Estimates for ideal, clean interfaces

{"compound": "cubic SrHg (111)/cubic Ni3Ge (111)", "method": "ML-estimated r²SCAN+rVV10", "ideal work of separation (W_sep) [J m⁻²]": 2}
{"compound": "R-3m Ge4As2Te7(0001) on I222 Ag2BaSnS4(010)", "method": "ML-estimated r²SCAN+rVV10", "ideal work of separation (W_sep) [J m⁻²]": 0.3}
{"compound": "molybdenum (110) coating on vanadium pentoxide (001) (shcherbinaite structure)", "method": "ML-estimated r²SCAN+rVV10", "remark": "this method failed a lab check: a work of adhesion's change between two substrates", "separation work [J m⁻²]": 2.5}
{"compound": "P6222 NbSi2(0001) on Fm-3m YB12(111)", "method": "ML-estimated r²SCAN+rVV10", "ideal work of separation (W_sep) [J m⁻²]": 4.4}
{"compound": "cubic scandium trialuminide (110)/hexagonal technetium (0001)", "method": "ML-estimated r²SCAN+rVV10", "ideal work of separation (W_sep) [J m⁻²]": 3.7}
{"compound": "tetragonal cobalt distannide (100)/rhombohedral bismuth (01-12)", "method": "ML-estimated r²SCAN+rVV10", "ideal work of separation (W_sep) [J m⁻²]": 0.9}
{"compound": "cubic Pd3Sn (100)/cubic barium oxide (100)", "method": "ML-estimated r²SCAN+rVV10", "remark": "this method failed a lab check: work of separation", "ideal work of separation (W_sep) [J m⁻²]": 1.2}
{"compound": "Cmcm TaB(010) on Pnma Ca2Ge(100)", "method": "ML-estimated r²SCAN+rVV10", "remark": "this method failed a lab check: work of separation", "ideal work of separation (W_sep) [J m⁻²]": 1.7}